Surrogate-model predictions

ML-predicted r2SCAN+rVV10 predicts that a film of hexagonal NiAs(10-10) on TiSi2-type RuAl2(001) (remark: this method failed a lab check: work of separation) has a work of separation W_sep of 2.05 J/m^2.